| Compound | Space group | Case | Method | Remark | Result |
|---|---|---|---|---|---|
| monolayer Bi2Se3 on NbS2 | - | - | ML-r2SCAN+rVV10 with HSE06 band edges | this method failed a lab check | electron Schottky barrier 0.5 eV |
| tetragonal AgGaSe2 | I-42d, tetragonal | Si atom occupying a Ga lattice site, in the growth regime where the defect forms most readily | ML-r2SCAN+rVV10 with HSE06 band edges | further charges may be stable | defect formation energy at mid-gap 0.4 eV |
| amorphous In63Zn37 oxide | - | - | ML-r²SCAN | a learned potential made the glass | static relative permittivity ε_r 15 |
| β-Al1.5In0.5O3/β-Al1.25Ga0.75O3 on β-Al1.25Ga0.75O3(010) | - | - | an ML model of a dielectric-dependent hybrid + spin-orbit coupling | this method failed a lab check | CBO (β-Al1.25Ga0.75O3 relative to β-Al1.5In0.5O3) 0.7 eV |
| WAg7 | Fm-3m | - | ML-r²SCAN | - | shear elastic modulus 35 GPa |
| monoclinic C8H10CdCl2O4 | Pc, monoclinic | - | ML-r2SCAN+rVV10 | - | electron band mass 4 m₀ |
| trigonal Rb2Sc4O7 | P-31m, trigonal | Ba atom occupying a Rb lattice site | ML-r2SCAN with HSE06 band edges | further charges may be stable | (1+/0) thermodynamic transition level above the valence band edge 4.9 eV |
| stack with a mixed oxide of technetium (75%) and niobium (25%) between amorphous SiO2 and amorphous HfO2 | - | - | ML-r²SCAN | a learned potential made the glass; this method failed a lab check; the HfO2 is largely crystalline | threshold voltage shift -0.19 V |
| indium monoselenide monolayer in contact with titanium nitride (110) | - | - | ML-r2SCAN+rVV10 | - | unrelaxed work of adhesion 2.4 J/m² |
| orthorhombic CeAg2TeAs4 | I222, orthorhombic | - | ML-HSE06 | - | predicted energy band gap 0.0 eV |
| LaAs2 | P21/c | interstitial H, in the growth that favours it most | ML-r2SCAN+rVV10 with HSE06 band edges | further charges may be stable | defect formation energy at mid-gap 1.3 eV |
| HgCd2BeTe4 | I41/acd | - | ML-DD-r2SCANH with spin-orbit coupling | - | predicted energy band gap 1.6 eV |
| Ga2SeS2 | Imm2 | (103) surface | ML-r²SCAN | - | IP 6.5 eV |
| triclinic Ba2(Se2O5)(SeO3) | P-1, triclinic | K atom occupying a Ba lattice site, in the growth regime where the defect forms most readily | ML-r2SCAN with HSE06 band edges | further charges may be stable | defect formation energy at mid-gap -0.1 eV |
| Co4Au3 | R3 | - | ML-r²SCAN | - | bulk modulus K 166 GPa |
| C49-TiSi2 on O-terminated diamond(001) | - | - | ML-r2SCAN with HSE06 band edges | this method failed a lab check | electron Schottky barrier 3.1 eV |
| monoclinic Sr2SnF8 | C2/m, monoclinic | (110) slab, from the bulk band edges | ML-HSE06 | - | IP 9.1 eV |
| indium phosphide/InGaAs (In content 25%) heterostructure grown on Al0.625Ga0.375Sb(001) | - | - | ML-HSE06 + spin-orbit coupling | this method failed a lab check | CBO (In0.25Ga0.75As relative to InP) -0.4 eV |
| FeCoIr2 | I-4m2 | (111) surface | ML-r²SCAN | - | workfunction 4.8 eV |
| orthorhombic Dy3Cu2Si3 | Cmcm, orthorhombic | (010) slab | ML-RPBE | - | RPBE adsorption energy of H -0.3 eV |
| orthorhombic Sc2AuS | Cmcm, orthorhombic | - | ML-r²SCAN | - | bulk modulus K 105 GPa |
| a-Al0.58Zn0.38Nb0.04O1.35 | - | - | ML-r2SCAN with HSE06's shift | a learned potential made the glass; this method failed a lab check | predicted Tauc gap energy E_T 4.2 eV |
| TiSnS | P-62m | - | ML-r²SCAN | - | average linear thermal expansivity at T = 300 K 15 10⁻⁶/K |
| a-Ca2Ho2O5/gallium nitride insulator-semiconductor interface | - | - | ML-r2SCAN with hybrid band edges | a learned potential made the glass; this method failed a lab check; 4f levels left out | conduction band offset (CBO, Ca2Ho2O5 relative to GaN) 1.2 eV |
| trigonal Na2ThAs2 | P-3m1, trigonal | - | ML-r2SCANh | - | low-frequency dielectric constant 18 |
| a-Y0.59Hf0.41O1.71 | - | - | ML-r2SCAN+rVV10 | a learned potential made the glass | mass per unit volume 7.0 g cm⁻³ |
| hexagonal ScMoLa4 | P6/mmm, hexagonal | - | ML-r²SCAN | - | predicted energy band gap 0.0 eV |
| orthorhombic Sr3InAs3 | Cmce, orthorhombic | - | ML-HSE06 | - | formation enthalpy -1.1 eV/atom |
| TbSF | P4/nmm | interstitial Zn | ML-HSE06 | further charges may be stable; 4f levels left out | (1+/0) thermodynamic transition level above the valence band edge 2.1 eV |
| P-3m1 SiTe2(0001) on Fm-3m CaF2(111) | - | - | ML-r2SCAN+rVV10 | this method failed a lab check | work of separation 0.2 J/m² |
| tetragonal Ra4SrO5 | I4/m, tetragonal | - | ML-r2SCAN, averaged at 300 K, over all directions | - | average effective mass of holes 1.1 m₀ |
| Mg2SnSe3 | R3 | Se vacancy, in the growth that favours it most | ML-r2SCAN+rVV10 with HSE06 band edges | further charges may be stable | defect formation energy at mid-gap 2.4 eV |